Approximate values: calculated results with some random noise added.

Checked the approximate r2SCAN+rVV10 with HSE06 band edges valence offset (film less substrate) for orthorhombic Sr2GeSe4(010)/orthorhombic Sr3GeO(100) and got -3.1 eV.
When orthorhombic SnS(100)/cubic InSb(111)A is treated with approximate r2SCAN+rVV10 with HSE06 band edges, the valence offset (film less substrate) is -1.3 eV.
We report the approximate r2SCAN+rVV10 with HSE06 band edges valence offset (film less substrate) for orthorhombic FeSe2(010)/trigonal Ge2Sb2Te5(0001) as about -0.16 eV.
Checked the approximate r2SCAN+rVV10 with HSE06 band edges valence offset (film less substrate) for cubic AlAs(110)/monoclinic Ba3As14(010) and got about -0.5 eV.
For P-6m2 GaSe(0001) on Immm CsO(010), the approximate r2SCAN+rVV10 with HSE06 band edges valence offset (film less substrate) is -1.1 eV.
Approximate r2SCAN+rVV10 with HSE06 band edges predicts the valence offset (film less substrate) for orthorhombic Bi2Al4O9(001)/tetragonal Pb2ZrTiO6(110) [perovskite (100)] to be -0.16 eV.
The table lists the approximate r2SCAN+rVV10 with HSE06 band edges valence offset (film less substrate) for hexagonal MoS2(0001)/cubic SnTe(100) as about -1.2 eV.
Note on trigonal SrZn2As2(0001)/cubic Ge(111): valence offset (film less substrate) with approximate r2SCAN+rVV10 with HSE06 band edges is -0.4 eV.
Within approximate r2SCAN+rVV10 with HSE06 band edges, the valence offset (film less substrate) for trigonal BaMg2Bi2(10-11)/cubic Ca3PN(100) comes to about 0.6 eV.
With the approximate r2SCAN+rVV10 with HSE06 band edges functional, the valence offset (film less substrate) for orthorhombic SiSe2(110)/cubic Cu3TaSe4(100) works out to about -1.57 eV.
The approximate r2SCAN+rVV10 with HSE06 band edges valence offset (film less substrate) for cubic ThNiSn(110)/cubic ScAuSn(110) is -1.1 eV.
In the case of cubic C(111)/rhombohedral IrF3(0001), the valence offset (film less substrate) from approximate r2SCAN+rVV10 with HSE06 band edges is -0.4 eV.
Approximate r2SCAN+rVV10 with HSE06 band edges valence offset (film less substrate) for tetragonal CdZnTe2(001) [zincblende (100)]/tetragonal ThOSe(001): about 1.60 eV.
The entry for 4H SiC(10-10) on Fm-3m Xe(100) records the approximate r2SCAN+rVV10 with HSE06 band edges valence offset (film less substrate) as 1.9 eV.
The valence offset (film less substrate) that approximate r2SCAN+rVV10 with HSE06 band edges assigns to monoclinic Nb2O5(100)/cubic MgAl2O4(111) is about 0.06 eV.
[approximate r2SCAN+rVV10 with HSE06 band edges] The valence offset (film less substrate) for F-43m AlAs(110) on P63/mmc WSe2(0001) is -0.8 eV.
Note on I4/mmm Sr4P2O(001) on Fm-3m CaO(100): valence offset (film less substrate) with approximate r2SCAN+rVV10 with HSE06 band edges is about 2.5 eV.
When rhombohedral Al2O3(01-12)/tetragonal ZnF2(100) is treated with approximate r2SCAN+rVV10 with HSE06 band edges, the valence offset (film less substrate) is about 0.9 eV.
